Estimated by a model fitted to DFT

ML-estimated HSE06 predicts that F on O's site next to interstitial Na in α-quartz SiO2 has an energy released by the reaction F_O(+1) + Na_i(+1) → F_O–Na_i(+2) of -1.07 eV. ML-estimated HSE06 gives Ga at a site normally held by Al immediately neighbouring the C-on-Al substitution in wurtzite AlN an energy gain upon C_Al(+2) + Ga_Al(0) → C_Al–Ga_Al(+2) of 0.08 eV. surrogate HSE06 predicts that one Ga atom in place of a host Al atom adjacent to Ge at a site normally held by Al in theta-Al2O3 [C2/m] has a binding energy (positive if they attract) (Ga_Al(0) + Ge_Al(+1) → Ga_Al–Ge_Al(+1)) of -0.01 eV. surrogate HSE06 predicts that the Nb_Si-C_i pair in zircon, ZrSiO4 has an energy gain upon Nb_Si(+1) + C_i(+1) → Nb_Si–C_i(+2) of 0.12 eV. surrogate HSE06 gives the Y_B-N_i complex in zinc-blende BAs a charge-neutral pair binding energy of 0.38 eV. surrogate HSE06 predicts that the first-neighbour pair formed by the O monovacancy and B substituting for Ga in β-Ga2O3 has a binding energy at E_F = mid-gap of 1.14 eV. ML-HSE06 predicts that the Sr_Si substitutional defect and a single C vacancy side by side in 4H-SiC has a binding energy evaluated at the conduction band's bottom of 2.79 eV. ML-estimated HSE06 gives arsenic replacing a carbon atom paired with substitutional chlorine on the carbon sublattice in diamond a binding energy (Fermi level at the conduction band's bottom) of 5.17 eV. ML-estimated HSE06 predicts that a Cl atom at an interstitial site paired with a N atom at an interstitial site in wurtzite GaN has a binding energy (positive if they attract) (Cl_i(0) + N_i(0) → Cl_i–N_i(0)) of 1.7 eV. estimated HSE06 gives substitutional Sc on the Zr site with Cu substituting for Zr as its nearest neighbour in monoclinic ZrO2 a binding energy (attraction positive) for Cu_Zr(0) + Sc_Zr(-1) → Cu_Zr–Sc_Zr(-1) of 0.5 eV. surrogate HSE06 predicts that a single Hf atom replacing Ga paired with the Mg_Ga substitutional defect at nearest-neighbour distance in InGaZnO4 [P2/m] (an ordered alloy) has a binding energy (positive if they attract) (Hf_Ga(+1) + Mg_Ga(-1) → Hf_Ga–Mg_Ga(0)) of 0.5 eV. ML-HSE06 gives nitrogen at an oxygen site paired with the silicon vacancy in sinoite (Si2N2O) a charge-conserving binding energy for N_O(-1) + v_Si(-4) → N_O–v_Si(-5) of -2.09 eV. surrogate HSE06 gives the H_i-K_i pair in hexagonal La2O3 a Fermi-level-dependent binding energy at the conduction band's bottom of 0.04 eV. ML-HSE06 gives the first-neighbour pair formed by the Re_Mo substitutional defect and Ti substituting for Mo in 2H-MoS2 [P63/mmc] a binding energy (positive if they attract) (Re_Mo(+1) + Ti_Mo(-2) → Re_Mo–Ti_Mo(-1)) of 0.84 eV. estimated HSE06 predicts that Al substituting for Si and a single Fe interstitial side by side in β-Si3N4 has a binding energy (positive if they attract) (Al_Si(0) + Fe_i(+2) → Al_Si–Fe_i(+2)) of 1.5 eV. ML-estimated HSE06 gives the 1NN complex of interstitial Cr with Si substituting for W in bulk 2H-WS2 a neutral complex dissociation energy of 3.2 eV. ML-predicted HSE06 gives lanthanum at a magnesium site next to substitutional lithium on the magnesium sublattice in rock-salt MgO a binding energy of the complex formed via La_Mg(+1) + Li_Mg(0) → La_Mg–Li_Mg(+1) of 0.31 eV. ML-predicted HSE06 gives Zr at a site normally held by Hf in the first coordination shell of B substituting for Hf in monoclinic HfO2 a binding energy (positive if they attract) (B_Hf(+1) + Zr_Hf(0) → B_Hf–Zr_Hf(+1)) of 0.08 eV. ML-estimated HSE06 predicts that Ni at a site normally held by In paired with a single O vacancy at nearest-neighbour distance in bixbyite In2O3 has a binding energy (attraction positive) for Ni_In(0) + v_O(+2) → Ni_In–v_O(+2) of 0.67 eV. ML-HSE06 predicts that indium substituting for germanium paired with a Mg_Ge substitution in quartz-type GeO2 has a binding energy (positive if they attract) (In_Ge(0) + Mg_Ge(+1) → In_Ge–Mg_Ge(+1)) of 1.8 eV. ML-predicted HSE06 predicts that a nearest-neighbor pair of Ti at a Hf site and Ga substituting for Si in hafnon, HfSiO4 has a binding energy (attraction positive) for Ga_Si(-1) + Ti_Hf(0) → Ga_Si–Ti_Hf(-1) of 0.29 eV. ML-HSE06 gives a Cl interstitial defect complexed with a vanadium interstitial defect in anatase O₂Ti a binding energy of the complex (Clᵢ (q = -1) + vanadiumᵢ (q = +1) ⇌ (Clᵢ–vanadiumᵢ) (q = 0), > 0 is attractive) of 0.5 eV. ML-HSE06 predicts that a Co_i interstitial next to a Co atom at an interstitial site in fluorite CeO2 has a reaction energy gain for Co_i(0) + Co_i(0) → Co_i–Co_i(0) of 0.65 eV. surrogate HSE06 gives Sn on Ge's site next to interstitial Cu in zinc-blende SiGe [F-43m] (an ordered alloy) a binding energy with the Fermi level at the valence band's top of 0.11 eV. surrogate HSE06 gives the Sc-on-B substitution directly beside Nb at a site normally held by B in hexagonal BN a neutral complex dissociation energy of 0.75 eV. ML-HSE06 gives the 1NN complex of the Sb-on-Si substitution with interstitial Na in c-Si a binding energy (positive if they attract) (between neutral defects) of -0.05 eV. estimated HSE06 gives substitutional Mg on the W site directly beside the Re-on-W substitution in bulk 2H-WSe2 a charge-neutral pair binding energy of 1.39 eV. surrogate HSE06 predicts that Ba on Ga's site next to Be on Ga's site in zinc-blende GaAs has a binding energy with the Fermi level at the conduction band's bottom of 0.05 eV. ML-estimated HSE06 gives the Ga_Ge substitutional defect as a nearest neighbour of the Ge interstitial in germanium a fixed-charge binding energy (q = +1) of 1.13 eV. ML-predicted HSE06 predicts that Cl on the Se sublattice immediately neighbouring substitutional O on the Se site in sphalerite ZnSe has a binding energy in the neutral charge state of 0.15 eV. surrogate HSE06 gives a complex of Ge on the Y site and a Ta atom occupying an Y site in bixbyite Y2O3 a complex binding energy, Ge_Y(-2) + Ta_Y(0) → Ge_Y–Ta_Y(-2) of 1.06 eV.